Formula  Theory  Density [g/cm³]
glassy La18.3Si9.3Al6Ti3.7O62.6  an ML model of a learned potential  4.75
glassy Al22.1Si9.2Y6.9O61.8  an ML model of a learned potential  3.21
amorphous La46Si31Mn23 oxide  an ML model of a learned potential  4.62
glassy germanium-arsenic-tellurium-selenium (13 at.% Ge, 39 at.% As, 39 at.% Te and 9 at.% Se)  an ML model of a learned potential  5.00